# Estimates from a network trained on simulations for possibly hypothetical materials (not calculations)

Calculations on TaTe2I6 (P-1) with ML-r2SCAN+rVV10 shifted to the HSE06 gap yield an estimated absorption onset energy minus bandgap of 0.089 eV.

With ML-r2SCAN shifted to the HSE06 gap, we obtain for PbSbO2Br (Cmcm) a V-number of 16.5.

Calculations on TaRuAg (F-43m) with ML-r2SCAN yield a F_vib(50 K) of 27.0 meV atom⁻¹.

Calculations on Sb2NiGaO6 (R3) with ML-r2SCAN+U and HSE06 yield a maximum d33 over all directions of 24.2 pC/N.

With ML-r2SCAN, we obtain for Y2Ir5La (Pbam) a volumetric mass density of 14.0 g/cc.

Calculations on Mg6RuRh5 (Cmmm) with ML-r2SCAN yield a resistivity–mean free path product along the worst axis of 9.9 ×10⁻¹⁶ Ω m².

With ML-r2SCAN+rVV10, we obtain for La8ReP7S24 (P1) a magnetic polarization J of 0.012 T.

With ML-r2SCAN, we obtain for CaMgIn6 (P-6m2) a volumetric mass density of 6.18 g/cc.